Estimates, from a fitted model

Columns: ML-estimated electron affinity EA [eV]; ML-estimated mean atomic volume [Å³]; ML-estimated enthalpy of formation from the elements [eV/at.]; ML-estimated band gap energy [eV]
KCl$_{0.94}$S$_{0.06}$: 0.85 31.3 -2.2 6.91
KAgC2N2O2: 2.03 16.35 -0.60 3.99
Cu1.2Ag0.6S: 3.62 16.91 -0.21 1.51
C$_3$Cl$_5$NRhS$_2$: 3.90 22.7 -0.21 2.67
SnH$_5$CI$_{1.59}$Br$_{1.41}$N$_2$: 3.90 19.31 -0.33 1.88
C$_3$CdKN$_3$S$_3$: 2.57 20.9 -0.11 4.06
plumbic iodide: 4.18 44.2 -0.32 1.64
Zn$_{0.6}$Sn$_{1.4}$N$_2$: 4.38 13.41 -0.05 1.44